ML estimates (not simulated directly):

Calculations on TiMo2N (space group C2221, orthorhombic) with ML-r²SCAN yield a K0 of 269 GPa. With ML-r2SCAN+rVV10 with HSE06 band edges, we obtain for Im-3m Mo(110) on Fm-3m KI(110), fit 3 (remark: this method failed a lab check) an electron barrier height of 1.15 eV. Calculations on CuMnV4O12 (001) (space group C2, monoclinic) (from the bulk band edges) with ML-r2SCAN+U yield an E_vac − E_VBM of 6.68 eV. Calculations on SrSbAsO6 (space group P-31c) with ML-HSE06 yield an optical dielectric constant of 3.16. With ML-r²SCAN, we obtain for largely disordered ScV on ZrO2 (remark: a learned potential made the glass; this method failed a lab check) a WF_eff of 3.52 eV. With ML-GGA-PBEsol, we obtain for LuYSi (space group P-62m) a shear modulus G of 46.8 GPa. With ML-HSE06, we obtain for Si26H20MnBr10O4S2 (space group P-1, triclinic) an estimated band-gap energy of 2.71 eV. With ML-r2SCAN+rVV10, we obtain for a-Si0.55Ta0.29Zr0.09B0.07O1.641N0.313 (remark: a learned potential made the glass) a modulus of elasticity of 86 GPa. Calculations on an isolated Nb solute atom in rhodium (space group Fm-3m, cubic) with ML-r²SCAN yield a solution energy referenced to the solute's elemental chemical potential of -2.01 eV. With ML-r2SCAN+rVV10 with HSE06 band edges, we obtain for TiN(001) on top of SnO2-ended BaSnO3(001) (cubic perovskite structure) an electron barrier height of -0.70 eV. With ML-r2SCAN+rVV10, we obtain for a-Si0.74Nb0.26O1.297N0.556 (remark: a learned potential made the glass) a density of 3.23 g/cm^3. Calculations on SrCaFeBiO5 (space group P-1, triclinic) with ML-r2SCAN+U yield an effective mass (holes) of 4.1 m₀. Calculations on In3RhO6 (space group Ia-3) with ML-r²SCAN yield a shear modulus G of 66 GPa. Calculations on tetragonal TaNi2(001) on trigonal BaMg2P2(10-11) with ML-r2SCAN+rVV10 (remark: this method failed a lab check) yield a separation work of 1.79 J/m². With ML-r²SCAN, we obtain for Y6ScAl2Ga3O18 (space group P2, monoclinic) (remark: without LO-TO splitting) a highest-frequency Γ mode without LO–TO splitting of 738 cm^-1. With ML-HSE06, we obtain for a-(SiO2)0.701(Ta2O5)0.208(Al2O3)0.091 (remark: a learned potential made the glass) an estimated band gap (tail states included) of 4.97 eV.